Surrogate-model predictions

ML-estimated HSE06 run on c-Si, Te on Si's site next to interstitial Mn finished: binding energy of the +2 complex = 0.26 eV
estimated HSE06 run on bulk 2H-MoS2, nearest-neighbour configuration of an interstitial Cu atom and Sr on the Mo sublattice finished: pair binding energy at total charge 0 = 0.81 eV
estimated HSE06 run on h-BN in P63/mmc, O substituting for N with Ga substituting for B as its nearest neighbour finished: pair binding energy for a Fermi level at the valence band's top = 1 eV
surrogate HSE06 run on HfZrO4 in Pc, Cd on the Hf sublattice as a nearest neighbour of one Al atom in place of a host Zr atom, an ordered alloy (remark: shallow levels aren't counted) finished: ε(0/-1) above the valence band maximum = 0.94 eV